Properties predicted by machine learning for real and hypothetical materials:

monoclinic RbKAgAs (P2₁/m, monoclinic) was studied in ML-HSEsol, where its ε∞ equals 5.9.

monoclinic K₂W₂S₇ (P2₁/c, monoclinic) was studied in ML-DFT-HSE06, where its ε∞ equals 5.3.